Estimates for ideal, clean interfaces

[ML-predicted r2SCAN+rVV10] rhombohedral ZrCl2(0001) with a hexagonal NiSb(0001) overlayer (remark: this method failed a lab check: work of separation): separation work = 0.56 J m⁻²
[ML-predicted r2SCAN+rVV10] M-LiTa3O8(110) with an antiperovskite Ti3AlC(110) overlayer (remark: this method failed a lab check: work of separation): separation work = 3.05 J m⁻²
[ML-predicted r2SCAN+rVV10] α-Al(100) with a TiSi2(111) (Fddd) overlayer: separation work = 1.91 J m⁻²
[ML-predicted r2SCAN+rVV10] trigonal MgBr2(0001) with a tetragonal TiAl3(101) overlayer (remark: this method failed a lab check: work of separation): separation work = 0.29 J m⁻²
[ML-predicted r2SCAN+rVV10] rhombohedral SrZrN2(10-14) with a monoclinic InNbO4(11-1) overlayer: separation work = 1.94 J m⁻²
[ML-predicted r2SCAN+rVV10] orthorhombic CaCl2(010) with an orthorhombic V2B3(010) overlayer (remark: this method failed a lab check: work of separation): separation work = 0.86 J m⁻²
[ML-predicted r2SCAN+rVV10] Os(0001) on TaB(111) (CrB structure) (remark: this method has passed no lab check, and failed one on pairs that react): ideal work of separation (W_sep) = 5.45 J m⁻²
[ML-predicted r2SCAN+rVV10] chalcopyrite CuAlTe2(110) with a monoclinic LuNbO4(110) overlayer: separation work = 0.72 J m⁻²
[ML-predicted r2SCAN+rVV10] NiAl(110) coating on Ta-terminated tungsten carbide-type TaN(0001) (remark: this method has passed no lab check, and failed one on pairs that react): ideal work of separation (W_sep) = 4.71 J m⁻²
[ML-predicted r2SCAN+rVV10] Pm-3m YMg(100) on P6/mmm LaCu2(10-11): separation work = 1.99 J m⁻²
[ML-predicted r2SCAN+rVV10] rhombohedral BaNiF6(11-20) with a cubic MgAg(111) overlayer (remark: this method failed a lab check: work of separation): separation work = 4.24 J m⁻²
[ML-predicted r2SCAN+rVV10] cubic Ge(111) with a cubic LuPd(111) overlayer (remark: this method failed a lab check: work of separation): separation work = 2.34 J m⁻²